Estimated by a model fitted to DFT

Formula; Theory; Remark; Work of separation [J/m²]
Pm-3m TiRu(111) on Pm-3m Fe4N(110); ML-estimated r²SCAN+rVV10; -; 4.58
ZrGe2(010) (Cmcm) on a Pt(100) (Fm-3m) substrate; ML-estimated r²SCAN+rVV10; -; 4.48
Pd20Te7(01-12) (R-3) on a BiTi8O7(010) (Cmmm) substrate; ML-estimated r²SCAN+rVV10; -; 2.08
I41md TaP(001) on Pnma PdSi(101); ML-estimated r²SCAN+rVV10; -; 4.02
Pm-3m MgAg(110) on Pm-3m ScAl3(100); ML-estimated r²SCAN+rVV10; -; 2
Pm-3m Sc3InN(110) on Immm Na2PtO2(001); ML-estimated r²SCAN+rVV10; this method failed a lab check: work of separation; 1.9
Ni3Si(100) (Pm-3m) on an Er(10-10) (P6_3/mmc) substrate; ML-estimated r²SCAN+rVV10; -; 4.07
NbN(10-11) (P-6m2) on a LiGa(111) (Fd-3m) substrate; ML-estimated r²SCAN+rVV10; -; 2.48
TaAs(101) (I4_1md) on a CaSO4(001) (Cmcm) substrate; ML-estimated r²SCAN+rVV10; this method failed a lab check: work of separation; 0.31
TiO2(112) (I4_1/amd) on a Bi2Te2S(0001) (R-3m) substrate; ML-estimated r²SCAN+rVV10; -; 0.24
Cu(110) (Fm-3m) on an InOF(011) (Fddd) substrate; ML-estimated r²SCAN+rVV10; this method failed a lab check: work of separation; 1.24
V(100) (Im-3m) on a CuS2(110) (Pa-3) substrate; ML-estimated r²SCAN+rVV10; -; 5.29
ScS(100) (Fm-3m) on a Pd2Si(11-21) (P-62m) substrate; ML-estimated r²SCAN+rVV10; -; 1.68
Ag2F(10-10) (P-3m1) on a Ti3AlC(110) (Pm-3m) substrate; ML-estimated r²SCAN+rVV10; -; 4.08
Nb5Se4(110) (I4/m) on a SiO2(001) (I-42d) substrate; ML-estimated r²SCAN+rVV10; this method failed a lab check: work of separation; 1.26
V3Sb(100) (Pm-3n) on a RbF(100) (Fm-3m) substrate; ML-estimated r²SCAN+rVV10; this method failed a lab check: work of separation; 0.75